Machine-learning estimates for possibly hypothetical materials (not calculations):

AlAs1−xPx (x = 0.3125)/GaAs1−xSbx (x = 0.4375) grown on GaSb(001); ML-HSE06+SOC; estimated first layer's gap: 0.90 eV
Al0.5625Ga0.4375As0.8125P0.1875/Al0.3125Ga0.6875P0.625Sb0.375 grown on Si(001); ML-HSE06+SOC; estimated first layer's gap: 1.51 eV
Ge/Hg0.3125Zn0.6875S0.9375Se0.0625 grown on GaAs(001); ML-HSE06+SOC; estimated first layer's gap: 0.74 eV
InxGa1−xAs (x = 0.125)/InxGa1−xAs (x = 0.5) grown on GaAs(110); ML-HSE06+SOC; estimated first layer's gap: 1.11 eV
In0.25Ga0.75As/In0.25Al0.75As on GaAs(001); ML-HSE06+SOC; estimated first layer's gap: 0.95 eV
In0.5Al0.5As0.5625P0.4375/MgS1−xSex (x = 0.375) grown on InP(001); ML-HSE06+SOC; estimated first layer's gap: 1.77 eV
In0.9375Ga0.0625As/In0.25Al0.1875Ga0.5625As0.5Sb0.5 on GaSb(001); ML-HSE06+SOC; estimated first layer's gap: 0.235 eV
ZnSe/Hg0.0625Mg0.9375S on Al0.625Ga0.375P(001); ML-HSE06+SOC; estimated first layer's gap: 2.31 eV
InAs1−xPx (x = 0.625)/GaAs grown on InP(001); ML-HSE06+SOC; estimated first layer's gap: 0.95 eV
GaAs1−xPx (x = 0.125)/In0.375Al0.125Ga0.5As0.5625P0.4375 grown on GaAs(110); ML-HSE06+SOC; estimated first layer's gap: 1.39 eV
Al0.625Ga0.375As0.8125P0.1875/Al0.0625Ga0.9375As0.875P0.125 grown on GaAs(001); ML-HSE06+SOC; estimated first layer's gap: 1.93 eV
AlxGa1−xAs (x = 0.625)/ZnSe grown on GaAs(001); ML-HSE06+SOC; estimated first layer's gap: 1.98 eV